Estimated by a model fitted to DFT

{"compound": "P63/mmc PtSn(10-11) on P-3m1 SrZn2P2(10-11)", "method": "ML-predicted r²SCAN+rVV10", "remark": "this method failed a lab check: work of separation", "work of separation [J/m²]": 1.55}
{"compound": "I4/mcm TiSb2(110) on Fm-3m PaAs(100)", "method": "ML-predicted r²SCAN+rVV10", "work of separation [J/m²]": 1.4}
{"compound": "orthorhombic CrB(111) with a tetragonal ZrAl₃(001) overlayer", "method": "ML-predicted r²SCAN+rVV10", "work of separation [J/m²]": 3.6}
{"compound": "hexagonal K₃As(0001) with a rhombohedral Bi₂Te₃(0001) overlayer", "method": "ML-predicted r²SCAN+rVV10", "work of separation [J/m²]": 0.44}
{"compound": "monoclinic AlNbO₄(001) with an orthorhombic BaNb₂O₆(001) overlayer", "method": "ML-predicted r²SCAN+rVV10", "work of separation [J/m²]": 0.68}
{"compound": "hexagonal AlB₂(0001) with a trigonal Ta₂C(011̄1) overlayer", "method": "ML-predicted r²SCAN+rVV10", "work of separation [J/m²]": 3.63}
{"compound": "trigonal Sm₂O₂S(011̄1) with a cubic TbTe(100) overlayer", "method": "ML-predicted r²SCAN+rVV10", "remark": "this method failed a lab check: work of separation", "work of separation [J/m²]": 0.68}
{"compound": "cubic CoSi₂(111) with a rhombohedral HgIn(011̄2) overlayer", "method": "ML-predicted r²SCAN+rVV10", "work of separation [J/m²]": 1.64}
{"compound": "Cmcm V2B3(010) on Fm-3m TbN(100)", "method": "ML-predicted r²SCAN+rVV10", "remark": "this method failed a lab check: work of separation", "work of separation [J/m²]": 2.58}
{"compound": "Hf(0001) on WO2(100) (tugarinovite structure)", "method": "ML-predicted r²SCAN+rVV10", "remark": "this method has passed no lab check, and failed one on pairs that react", "work of separation [J/m²]": 3.43}
{"compound": "trigonal CaZn₂As₂(0001) with an orthorhombic RuAl₂(001) overlayer", "method": "ML-predicted r²SCAN+rVV10", "work of separation [J/m²]": 1.71}
{"compound": "R-3m PdCoO2(01-15) on I4/mcm Ta2Ni(110)", "method": "ML-predicted r²SCAN+rVV10", "work of separation [J/m²]": 4.82}
{"compound": "cubic Ta(110) with a hexagonal Ru(0001) overlayer", "method": "ML-predicted r²SCAN+rVV10", "work of separation [J/m²]": 5.83}
{"compound": "cubic YRh₂(100) with a hexagonal TiSe(101̄0) overlayer", "method": "ML-predicted r²SCAN+rVV10", "work of separation [J/m²]": 2.2}
{"compound": "hexagonal Ru₇B₃(101̄0) with a tetragonal Hf₃Si₂(110) overlayer", "method": "ML-predicted r²SCAN+rVV10", "work of separation [J/m²]": 5.69}
{"compound": "monoclinic Lu₂SiO₅(201̄) with a cubic MgO(100) overlayer", "method": "ML-predicted r²SCAN+rVV10", "work of separation [J/m²]": 1}